Throughout this document, values are a machine-learned model's estimates of what the named functional would produce, not calculations or measurements. Some random noise has been added.

The binding energy (positive if they attract) (between neutral defects) obtained with surrogate hybrid DFT (HSE06) for bromine on the arsenic site neighboring the zirconium interstitial in CuAu-I ordered In$_{0.5}$Ga$_{0.5}$As (P-4m2, an ordered alloy) is about 0.0 eV.
The impurity-modified work of separation for the Pt(111)/rutile-type SnO2(110) boundary decorated with F at 3.1 atoms per nm² (remark: not checked against measurements), according to surrogate DFT (r2SCAN), is 1.2 J/m^2.
With exchange and correlation described by surrogate hybrid DFT (HSE06), the binding energy (positive if they attract) (between neutral defects) for Bi on Ge's site next to Bi on Ge's site in zinc-blende SiGe (F-43m, an ordered alloy) is about 0.5 eV.
For one H atom in an interstitial position at the interface between Zr5Ge3 (Mn5Si3 type) and Si(100) (remark: an idealized interface), the segregation energy (best interface site versus semiconductor bulk, negative values favour pile-up) expected from surrogate DFT (r2SCAN) is about -1.32 eV.
This section concerns the Mn interstitial complexed with a substitutional As dopant in Ge (germanium), whose association energy for neutral pair from neutral constituents (positive means attraction) in surrogate hybrid DFT (HSE06) is 0.3 eV.
Surrogate DFT (r2SCAN) relaxed separation energy per unit area for NiAl(110) in contact with aluminium diboride-type YB2(10-11) across an interface containing a sheet density of 8.4e14 S atoms per cm² (remark: not checked against measurements): 0.7 J/m^2.
